Estimated by a model fitted to DFT

Within ML-estimated hybrid DFT (HSE06), the zinc–germanium complex (ZnGa–GeGa) in wurtzite GaN [P63mc, #186] is found to have a binding energy (positive if they attract) (between neutral defects) of 3.38 eV.

Within estimated hybrid DFT (HSE06), the yttrium–iron complex (YBe–FeBe) in wurtzite BeO [P63mc, #186] is found to have a binding energy (positive if they attract) (Fe_Be(-1) + Y_Be(-1) → Fe_Be–Y_Be(-2)) of 1.42 eV.

K on B's site next to Mo on B's site in cubic BAs [F-43m] was studied in ML-estimated hybrid DFT (HSE06), where its binding energy (positive if they attract) (K_B(0) + Mo_B(+2) → K_B–Mo_B(+2)) equals 0.81 eV.

Within surrogate hybrid DFT (HSE06), the sulfur–sulfur complex (SO–SO) in α-SnO [P4/nmm, #129] is found to have a binding energy (positive if they attract) (S_O(0) + S_O(0) + h⁺ → S_O–S_O(+1)) of 0.22 eV.

Within ML-estimated hybrid DFT (HSE06), Re on Si's site next to a vacancy of O in α-quartz SiO2 [P3221] is found to have a binding energy (positive if they attract) (Re_Si(0) + v_O(0) → Re_Si–v_O(0)) of 1.27 eV.

Within ML-predicted hybrid DFT (HSE06), the tungsten–niobium complex (WHf–NbHf) in monoclinic HfO2 is found to have a binding energy (positive if they attract) (between neutral defects) of 0.05 eV.

Within ML-hybrid DFT (HSE06), the lanthanum–silver complex (LaGa–AgGa) in monoclinic Ga2O3 is found to have a binding energy (positive if they attract) (Ag_Ga(0) + La_Ga(0) → Ag_Ga–La_Ga(0)) of 0.32 eV.

The vacancy–strontium complex (VHf–SrHf) in HfZrO4 [Pc, #7] (alloy with ordered site occupancy) was studied in surrogate hybrid DFT (HSE06), where its binding energy (positive if they attract) (Sr_Hf(0) + v_Hf(0) → Sr_Hf–v_Hf(0)) equals 1.74 eV.

Mg on La's site next to interstitial N in hexagonal La2O3 [P-3m1] was studied in ML-estimated hybrid DFT (HSE06), where its binding energy (positive if they attract) (Mg_La(-1) + N_i(+1) → Mg_La–N_i(0)) equals 0.8 eV.

Within ML-hybrid DFT (HSE06), the tantalum–iodine complex (TaB–IN) in BN [F-43m, #216] is found to have a binding energy (positive if they attract) (Fermi level at the valence band's top) of -2.14 eV.

The beryllium–silver complex (Be_i–Ag_Cd) in zinc-blende CdTe [F-43m, #216] was studied in ML-predicted hybrid DFT (HSE06), where its binding energy (positive if they attract) (Fermi level at the valence band's top) equals 0.74 eV.

The nitrogen–titanium complex (N_i–Ti_Ca) in CaF2 [Fm-3m, #225] was studied in ML-predicted hybrid DFT (HSE06), where its binding energy (positive if they attract) (Fermi level at the conduction band's bottom) equals 0.3 eV.

Within estimated hybrid DFT (HSE06), the zinc–strontium complex (ZnSi–SrZr) in zircon (ZrSiO4) is found to have a binding energy (positive if they attract) (Sr_Zr(-2) + Zn_Si(-2) → Sr_Zr–Zn_Si(-4)) of -1.36 eV.

Be on Al's site next to P on N's site in wurtzite AlN [P63mc] was studied in estimated hybrid DFT (HSE06), where its binding energy (positive if they attract) (Be_Al(0) + P_N(0) → Be_Al–P_N(0)) equals 1.5 eV.

Within ML-hybrid DFT (HSE06), the copper–strontium complex (Cu_i–Sr_Al) in α-Al2O3 is found to have a binding energy (positive if they attract) (Sr_Al(0) + Cu_i(+3) → Sr_Al–Cu_i(+3)) of 0.73 eV.

Interstitial Li next to interstitial Mn in InGaZnO4 [P2/m] (an ordered alloy) was studied in ML-predicted hybrid DFT (HSE06), where its binding energy (positive if they attract) (Li_i(+1) + Mn_i(+2) → Li_i–Mn_i(+3)) equals -0.56 eV.

The yttrium–iron complex (YHf–FeHf) in zircon-type HfSiO4 was studied in ML-estimated hybrid DFT (HSE06), where its binding energy (positive if they attract) (Fe_Hf(-2) + Y_Hf(-1) → Fe_Hf–Y_Hf(-3)) equals -0.59 eV.

Within ML-predicted hybrid DFT (HSE06), the oxygen–chlorine complex (OS–ClS) in molybdenite (MoS2) [P63/mmc, #194] is found to have a binding energy (positive if they attract) (Cl_S(+1) + O_S(0) → Cl_S–O_S(+1)) of 0.16 eV.

Within ML-hybrid DFT (HSE06), the tungsten–aluminum complex (WZr–AlZr) in monoclinic ZrO2 [P21/c, #14] is found to have a binding energy (positive if they attract) (Al_Zr(-1) + W_Zr(+1) → Al_Zr–W_Zr(0)) of 0.41 eV.

The oxygen–copper complex (O_i–Cu_i) in Ge-I was studied in ML-hybrid DFT (HSE06), where its binding energy (positive if they attract) (between neutral defects) equals 0.25 eV.

S on Si's site next to interstitial Ni in 3C-SiC [F-43m] was studied in ML-hybrid DFT (HSE06), where its binding energy (positive if they attract) (between neutral defects) equals 0.79 eV.

The hydrogen–rhenium complex (H_i–Re_Si) in diamond cubic Si [Fd-3m, #227] was studied in estimated hybrid DFT (HSE06), where its binding energy (positive if they attract) (Fermi level at mid-gap) equals 1.28 eV.

Within ML-hybrid DFT (HSE06), the carbon–carbon complex (CN–CN) in beta-Si3N4 [P63/m, #176] is found to have a binding energy (positive if they attract) (C_N(0) + C_N(0) → C_N–C_N(0)) of 0.83 eV.

The hydrogen–chlorine complex (H_i–Cl_i) in ceria (CeO2) was studied in estimated hybrid DFT (HSE06), where its binding energy (positive if they attract) (Cl_i(+1) + H_i(+1) → Cl_i–H_i(+2)) equals 0.31 eV.

Within surrogate hybrid DFT (HSE06), the silicon–carbon complex (SiP–CP) in cubic GaP is found to have a binding energy (positive if they attract) (Fermi level at mid-gap) of -0.25 eV.

Within ML-hybrid DFT (HSE06), the manganese–silicon complex (Mn_i–Si_As) in zinc-blende GaAs is found to have a binding energy (positive if they attract) (Si_As(-1) + Mn_i(+1) → Si_As–Mn_i(0)) of 0.63 eV.

Within ML-hybrid DFT (HSE06), the sulfur–germanium complex (SW–GeW) in tungstenite (WS2) [P63/mmc, #194] is found to have a binding energy (positive if they attract) (Ge_W(-1) + S_W(0) → Ge_W–S_W(-1)) of 0.25 eV.